# Surrogate-model predictions for known or invented materials (not calculations)

ML-r2SCAN with HSE06 band edges run on Zr3Fe/SiGe (001) (remark: this method failed a lab check) finished: electron Schottky barrier = 0.44 eV
ML-r2SCAN with HSE06 band edges run on LaSi/ZnO (000-1) (remark: this method failed a lab check) finished: electron Schottky barrier = -0.07 eV
ML-r2SCAN with HSE06 band edges run on ScIr2 on ZnTe(001) (remark: this method failed a lab check) finished: electron Schottky barrier = 1.04 eV
ML-r2SCAN with HSE06 band edges run on TiH2/Ge (001) (remark: this method failed a lab check) finished: electron Schottky barrier = 0.51 eV
ML-r2SCAN with HSE06 band edges run on Y5Ge3/β-Ga2O3 (100) (remark: this method failed a lab check) finished: electron Schottky barrier = 0.06 eV
ML-r2SCAN with HSE06 band edges run on La2Sb/AlP (001) (remark: this method failed a lab check) finished: electron Schottky barrier = 0.28 eV
ML-r2SCAN with HSE06 band edges run on Sc3Si5/ZnO (0001) (remark: this method failed a lab check) finished: electron Schottky barrier = -0.60 eV
ML-r2SCAN with HSE06 band edges run on MgAu/β-Ga2O3 (001) (remark: this method failed a lab check) finished: electron Schottky barrier = 0.05 eV
ML-r2SCAN with HSE06 band edges run on Pd5B2 on Si(001), with segregated Sn (remark: this method failed a lab check) finished: electron Schottky barrier = 0.57 eV
ML-r2SCAN with HSE06 band edges run on Nb6C5 on Ge(110) (remark: this method failed a lab check) finished: electron Schottky barrier = 0.48 eV
ML-r2SCAN with HSE06 band edges run on CaAg on InAlAs2(001) (remark: this method failed a lab check) finished: electron Schottky barrier = 0.12 eV
ML-r2SCAN with HSE06 band edges run on PdGe/4H-SiC (0001) (remark: this method failed a lab check) finished: electron Schottky barrier = 1.60 eV
ML-r2SCAN with HSE06 band edges run on TiIr/AlP (001) (remark: this method failed a lab check) finished: electron Schottky barrier = 0.56 eV
ML-r2SCAN with HSE06 band edges run on RhGe/4H-SiC (000-1) (remark: this method failed a lab check) finished: electron Schottky barrier = 1.29 eV
ML-r2SCAN with HSE06 band edges run on HfRu/Ga2AsSb (001) (remark: this method failed a lab check) finished: electron Schottky barrier = 0.07 eV
ML-r2SCAN with HSE06 band edges run on Ti3SiC2/3C-SiC (001) (remark: this method failed a lab check) finished: electron Schottky barrier = 0.18 eV
ML-r2SCAN with HSE06 band edges run on SrSi/O-terminated diamond (001) (remark: this method failed a lab check) finished: electron Schottky barrier = 3.22 eV
ML-r2SCAN with HSE06 band edges run on LaPb3 on ZnTe(001) (remark: this method failed a lab check) finished: electron Schottky barrier = 0.71 eV
ML-r2SCAN with HSE06 band edges run on Nb on diamond(001) (remark: this method failed a lab check) finished: electron Schottky barrier = 3.95 eV
ML-r2SCAN with HSE06 band edges run on Ca3Au/Si (111), with Li segregated at the interface (remark: this method failed a lab check) finished: electron Schottky barrier = 0.47 eV
ML-r2SCAN with HSE06 band edges run on CaMg2/diamond (001) (remark: this method failed a lab check) finished: electron Schottky barrier = 4.38 eV
ML-r2SCAN with HSE06 band edges run on TaRu/Ga2AsSb (001) (remark: this method failed a lab check) finished: electron Schottky barrier = 0.13 eV
ML-r2SCAN with HSE06 band edges run on V3Sn on AlP(001) (remark: this method failed a lab check) finished: electron Schottky barrier = 0.64 eV
ML-r2SCAN with HSE06 band edges run on Pt3Si/H-terminated diamond (110) (remark: this method failed a lab check) finished: electron Schottky barrier = 4.91 eV